tetragonal ordered GaSb0.5As0.5 in P-4m2, no. 115, Tl_Sb center by ML-r2SCAN+rVV10 with HSE06 band edges (remark: further charges may be stable) → acceptor ionization energy (0/−) 0.08 eV